Learned estimates of DFT results

ML-r2SCAN gives Al2CoHf3Si3 (P-62m, #189) an estimated band gap of 0.00 eV. ML-HSE06 gives AlSbTe3 (C2/m, #12) an estimated band gap of 1.09 eV. ML-r²SCAN with hybrid band edges gives a SiGe channel with an amorphous Si0.9Er0.1O1.67N0.19 dielectric (remark: a learned potential made the glass; this method failed a lab check; 4f levels left out) an electron injection barrier of 3.20 eV. ML-r²SCAN with HSE06 band edges predicts that S on Se's site in Zn5Se4S (Cmmm) (remark: further charges may be stable) has a (+1/0) CTL above the VBM of 0.01 eV. ML-r²SCAN+rVV10 predicts that O4RhV (Cmmm, #65) has a ΔH_f of -1.83 eV per atom. ML-r²SCAN+rVV10 with HSE06 band edges predicts that orthorhombic calcium titanate (001) covered by fcc gold(111) (remark: this method failed a lab check) has an electron injection barrier of 0.84 eV. ML-r2SCAN gives the (001) surface of Na2MnGe (I4/mmm) a work function Φ of 2.16 eV. ML-r2SCAN gives amorphous Si0.87In0.13O1.935 (remark: a learned potential made the glass) a ΔE_form of -2.80 eV per atom.